Properties predicted by machine learning for known or invented materials (not calculations):

[ML-r²SCAN] silver neptunium oxide (AgNpO4) (space group Cmcm, orthorhombic): m_h* = 2.4 mₑ
[ML-r2SCAN+U] barium yttrium iron sulfide (BaYFe4S7) (space group P2_1, monoclinic): m_h* = 10 mₑ